{"compound": "In3H6F3O3SSe2", "space_group": "P-1", "method": "ML-r2SCAN + SOC", "SOC-corrected r2SCAN band gap [eV]": 2.20}
{"compound": "Fr2PbI2Cl2", "space_group": "I4/mmm", "method": "ML-r2SCAN + SOC", "SOC-corrected r2SCAN band gap [eV]": 1.99}
{"compound": "C11H12O2", "space_group": "P-1, triclinic", "method": "ML-r2SCAN + SOC", "SOC-corrected r2SCAN band gap [eV]": 3.44}
{"compound": "K2Y(CO3)(AsO4)", "space_group": "P21/m", "method": "ML-r2SCAN + SOC", "SOC-corrected r2SCAN band gap [eV]": 4.76}
{"compound": "SrSi2B2O8", "space_group": "Pnma", "method": "ML-r2SCAN + SOC", "SOC-corrected r2SCAN band gap [eV]": 6.41}
{"compound": "NaAg2SbBr6", "space_group": "R3", "method": "ML-r2SCAN + SOC", "SOC-corrected r2SCAN band gap [eV]": 2.31}
{"compound": "C30H24CdBr4O8", "space_group": "P-1, triclinic", "method": "ML-r2SCAN + SOC", "SOC-corrected r2SCAN band gap [eV]": 3.02}
{"compound": "Cd4Ga16PoAs18", "space_group": "P212121", "method": "ML-r2SCAN + SOC", "SOC-corrected r2SCAN band gap [eV]": 0.32}
{"compound": "Si18H18N4O4", "space_group": "P-1", "method": "ML-r2SCAN + SOC", "SOC-corrected r2SCAN band gap [eV]": 2.27}
{"compound": "Y4AlBiS9", "space_group": "Aea2, orthorhombic", "method": "ML-r2SCAN + SOC", "SOC-corrected r2SCAN band gap [eV]": 2.23}
{"compound": "NaSr2YF8", "space_group": "I-4m2, tetragonal", "method": "ML-r2SCAN + SOC", "SOC-corrected r2SCAN band gap [eV]": 7.84}
{"compound": "TlAs2", "space_group": "P2_1/c, monoclinic", "method": "ML-r2SCAN + SOC", "SOC-corrected r2SCAN band gap [eV]": 0.19}
{"compound": "K2RbLuCl6", "space_group": "P-1, triclinic", "method": "ML-r2SCAN + SOC", "SOC-corrected r2SCAN band gap [eV]": 5.81}
{"compound": "Cd2Sb2O7", "space_group": "Fd-3m, cubic", "method": "ML-r2SCAN + SOC", "SOC-corrected r2SCAN band gap [eV]": 1.22}
{"compound": "Nb4Au5Sn5", "space_group": "I-4", "method": "ML-r2SCAN + SOC", "SOC-corrected r2SCAN band gap [eV]": 0.41}
{"compound": "VMoSeBr8F", "space_group": "Imm2, orthorhombic", "method": "ML-r2SCAN + SOC", "SOC-corrected r2SCAN band gap [eV]": 0.77}
{"compound": "KLa2CuS4", "space_group": "Cmcm", "method": "ML-r2SCAN + SOC", "SOC-corrected r2SCAN band gap [eV]": 1.27}
{"compound": "LiCaP", "space_group": "P6_3/mmc, hexagonal", "method": "ML-r2SCAN + SOC", "SOC-corrected r2SCAN band gap [eV]": 1.56}
{"compound": "NaGeN2H", "space_group": "Pbcm, orthorhombic", "method": "ML-r2SCAN + SOC", "SOC-corrected r2SCAN band gap [eV]": 2.67}
{"compound": "CaCdNH", "space_group": "P4/nmm, tetragonal", "method": "ML-r2SCAN + SOC", "SOC-corrected r2SCAN band gap [eV]": 0.87}
{"compound": "YIrF6", "space_group": "Fm-3m, cubic", "method": "ML-r2SCAN + SOC", "SOC-corrected r2SCAN band gap [eV]": 2.64}
{"compound": "Rb4SrSi2Br14", "space_group": "P2_1, monoclinic", "method": "ML-r2SCAN + SOC", "SOC-corrected r2SCAN band gap [eV]": 3.67}
{"compound": "Ca2Ta2O7", "space_group": "P-1, triclinic", "method": "ML-r2SCAN + SOC", "SOC-corrected r2SCAN band gap [eV]": 4.72}
{"compound": "K4OI2", "space_group": "I4/mmm, tetragonal", "method": "ML-r2SCAN + SOC", "SOC-corrected r2SCAN band gap [eV]": 1.67}